Al2Ca3Sb4 [No. 15], (110) facet | ML-DFT (r2SCAN) | predicted surface band gap 0.7 eV
Ta3KO8 [No. 14], (10-2) facet | ML-DFT (r2SCAN) | predicted surface band gap 3.5 eV
Pb20H26O16Mg2 [No. 69], (100) facet | ML-r2SCAN+rVV10 | predicted surface band gap 1.5 eV
CaAs2Se4 [No. 15], (100) facet | ML-DFT (r2SCAN) | predicted surface band gap 1.1 eV
Be2Ge3F15 [No. 5], (42-3) facet | ML-r2SCAN+U | predicted surface band gap 4.5 eV
Sr5Ge2N6 [No. 15], (001) facet | ML-DFT (r2SCAN) | predicted surface band gap 1.1 eV
Mo2GaSc3O12 [No. 15], (100) facet | ML-DFT (r2SCAN) | predicted surface band gap 2.7 eV
CoMgRaF7 [No. 62], (100) facet | ML-r2SCAN+U | predicted surface band gap 2.0 eV